Predictions of a model fitted to DFT

amorphous Lu56Ti44 oxide by ML-r2SCAN with HSE06's shift (remark: a learned potential made the glass; this method failed a lab check) => predicted Tauc optical gap 4.35 eV
a-Nb18Sb12Te70 by ML-r2SCAN with HSE06's shift (remark: a learned potential made the glass; this method failed a lab check) => predicted Tauc optical gap 0.84 eV
amorphous 48.4SiO2–20.9TiO2–20.9ZrO2–9.9Ta2O5 (mol%) by ML-r2SCAN with HSE06's shift (remark: a learned potential made the glass; this method failed a lab check) => predicted Tauc optical gap 4.61 eV
a-As29Sb12Te59 by ML-r2SCAN with HSE06's shift (remark: a learned potential made the glass; this method failed a lab check) => predicted Tauc optical gap 0.65 eV
a-Ga40Sn29S31 by ML-r2SCAN with HSE06's shift (remark: a learned potential made the glass; this method failed a lab check) => predicted Tauc optical gap 0.55 eV
a-Si32S7Te61 by ML-r2SCAN with HSE06's shift (remark: a learned potential made the glass; this method failed a lab check) => predicted Tauc optical gap 1.23 eV
amorphous 91Ta2O5–9Bi2O3 (mol%) by ML-r2SCAN with HSE06's shift (remark: a learned potential made the glass; this method failed a lab check) => predicted Tauc optical gap 4.54 eV
amorphous 39.7Nb2O5–41.3SiO2–19Na2O (mol%) by ML-r2SCAN with HSE06's shift (remark: a learned potential made the glass; this method failed a lab check) => predicted Tauc optical gap 4.42 eV
amorphous 28.4Sc2O3–32.6SiO2–13.5B2O3–25.5ZnO (mol%) by ML-r2SCAN with HSE06's shift (remark: a learned potential made the glass; this method failed a lab check) => predicted Tauc optical gap 5.62 eV
amorphous 85B2O3–9P2O5–6Y2O3 (mol%) by ML-r2SCAN with HSE06's shift (remark: a learned potential made the glass; this method failed a lab check) => predicted Tauc optical gap 7.36 eV
amorphous 79.5HfO2–20.5Na2O (mol%) by ML-r2SCAN with HSE06's shift (remark: a learned potential made the glass; this method failed a lab check) => predicted Tauc optical gap 5.48 eV
amorphous As59Se18Te23 by ML-r2SCAN with HSE06's shift (remark: a learned potential made the glass; this method failed a lab check) => predicted Tauc optical gap 0.88 eV
a-Si0.53Al0.34Y0.13O0.706N0.706 by ML-r2SCAN with HSE06's shift (remark: a learned potential made the glass; this method failed a lab check) => predicted Tauc optical gap 4.74 eV
a-As24Si16Sb9Te51 by ML-r2SCAN with HSE06's shift (remark: a learned potential made the glass; this method failed a lab check) => predicted Tauc optical gap 0.89 eV
amorphous 69.3SiO2–26.8B2O3–3.9Y2O3 (mol%) by ML-r2SCAN with HSE06's shift (remark: a learned potential made the glass; this method failed a lab check) => predicted Tauc optical gap 7.17 eV
a-Hf0.84Zr0.16O0.839N0.774 by ML-r2SCAN with HSE06's shift (remark: a learned potential made the glass; this method failed a lab check) => predicted Tauc optical gap 3.17 eV